Estimates for ideal, clean interfaces

Task: estimate the ML-r²SCAN+rVV10 result for the Ta(100)/Cu(110) interface.
Answer: work of separation 4 J/m²

Task: estimate the ML-r²SCAN+rVV10 result for the Rb$_2$O(110)/ThOS(001) interface.
Answer: work of separation 0.5 J/m²

Q: What does ML-r²SCAN+rVV10 give for the Ir$_2$P(110)/YNi$_2$(110) interface?
A: The work of separation is 4.31 J/m².

Task: estimate the ML-r²SCAN+rVV10 result for the KH(110)/SrY$_2$O$_4$(001) interface.
Answer: work of separation 0.69 J/m²

Task: estimate the ML-r²SCAN+rVV10 result for P63/mmc Ru(10-11) on P-6m2 MoP(0001).
Answer: work of separation 5.87 J/m²

Q: What does ML-r²SCAN+rVV10 give for the RbLuO$_2$(0001)/cubic CdSe(110) interface?
A: The work of separation is 0.31 J/m².

Task: estimate the ML-r²SCAN+rVV10 result for the LiPd(10$\bar{1}$1)/TiRe(110) interface.
Answer: work of separation 3.32 J/m²